YLuO3/K0.5Ag0.5NbO3 heterojunction, (001) orientation, at the in-plane lattice constant of SrTiO3 / an ML model of a dielectric-dependent hybrid + spin-orbit coupling (remark: this method failed a lab check) / VBO (YLuO3 − K0.5Ag0.5NbO3) -0.04 eV
BaSn0.25Ti0.75O3/BaTiO3 heterojunction, (001) orientation, at the in-plane lattice constant of BaTiO3 / an ML model of a dielectric-dependent hybrid + spin-orbit coupling (remark: this method failed a lab check) / VBO (BaSn0.25Ti0.75O3 − BaTiO3) -0.33 eV
AgNbO3/Ca0.5Pb0.5Hf0.25Ge0.75O3 heterojunction, (001) orientation, at the in-plane lattice constant of NaTaO3 / an ML model of a dielectric-dependent hybrid + spin-orbit coupling (remark: this method failed a lab check) / VBO (AgNbO3 − Ca0.5Pb0.5Hf0.25Ge0.75O3) -0.20 eV
β-Al1.5Ga0.5O3/β-Al0.75In0.5Ga0.75O3 heterojunction, (001) orientation, at the in-plane lattice constant of β-Al1.5In0.25Ga0.25O3 / an ML model of a dielectric-dependent hybrid + spin-orbit coupling (remark: this method failed a lab check) / VBO (β-Al1.5Ga0.5O3 − β-Al0.75In0.5Ga0.75O3) -0.51 eV